Estimates, from a fitted model

ML-estimated work function [eV]:
Mg-Zr-Sn compound Mg4ZrSn3, 4.09
samarium praseodymium silicide Sm0.6Pr0.4Si2, 3.92
TiAlNi, 4.26
Ge7Ga2, 4.56
GePbS2, 4.67
cesium silver oxide CsAg5O3, 3.96
NaPrFe2P7, 3.81
AlKSi3C2, 3.17
gadolinium silicide Gd3Si11, 4.20
La-Pd compound La3Pd, 2.85
CH6NGeF3, 5.06
OH6NSnCl3, 4.89
Co(AlTe2)2, 4.95
sodium calcium selenide Na6Ca2Se5, 3.68
In3PrS7Zn, 5.03
P0.9As0.1, 4.56